Estimates, from a fitted model

# ML-estimated band gap energy [eV]; ML-estimated highest optical phonon frequency [cm⁻¹]; ML-estimated thermal conductivity κ [W/(m K)]; ML-estimated indentation hardness [GPa]
Ga1.35Sb0.65Se0.3: 0.67 257 4.04 3.37
Ba2Ni0.5Cu0.5WO6: 2.63 842 2.50 8.3
hafnium zirconium oxide Hf0.05Zr0.95O2: 5.29 746 5.6 10.9
MgPtWO6 (P-31c): 2.35 813 5.8 9.2
KHo(GeO3)2: 4.95 898 2.90 6.3
Ga0.75Rh1.25TeO6 (P42/mnm): 2.23 809 13.3 12.2
GaTe0.71Se0.29: 1.58 292 5.6 0.87
Na2Zr3O7: 5.10 762 3.31 8.4
barium holmium nickel oxide Ba2HoNiO6: 1.29 697 2.65 8.7
thallium vanadium scandium sulfide Tl2VScS4: 1.12 390 0.97 1.72
H12RuSN4Br2O2: 2.54 3006 1.30 0.84
silver mercury selenide Ag2Hg3Se4: 0.72 204 0.431 0.52
barium yttrium lanthanum selenide BaY1.8La0.2Se4: 2.19 220 1.26 2.59
titanium thallium oxide TiTlO2: 1.78 645 8.6 2.98
CdS0.2O0.8 (Fm-3m): 2.17 380 3.66 2.85
Sb2Te1.18S1.82: 0.80 261 0.88 0.94
thallium cadmium mercury sulfide Tl2Cd2Hg3S8: 1.78 346 0.68 1.24
KAg5(SbS4)2: 1.84 373 0.313 1.31
Gd0.01La1.99Ga0.33SbS5: 1.87 370 0.92 2.43
Zn2AlAgS4: 3.25 446 1.75 2.74
Cs2AgBi0.08Sb0.92Br6: 2.14 186 0.374 0.78
CsCrSe2O6: 3.12 865 1.58 3.62
CsHoCdO3 (Cmcm): 3.75 571 1.64 4.09
Sn0.8Ge0.2Se: 0.90 200 0.83 0.92
cadmium molybdenum selenide Cd2Mo3Se8: 1.02 324 2.76 2.79
Ga3Si2S8Cl: 3.47 613 1.62 3.25
K5SiP3: 1.69 533 1.25 1.81
Tb2Te3: 0.76 161 1.06 2.13
dysprosium selenide Dy2Se3: 1.82 210 1.48 2.87
RbCu3Se0.12S1.88: 1.48 314 0.63 1.19
YSeCl: 3.11 255 3.45 1.98
lead silver selenide Pb0.8Ag0.2Se (Fm-3m): 0.35 99.5 0.64 0.72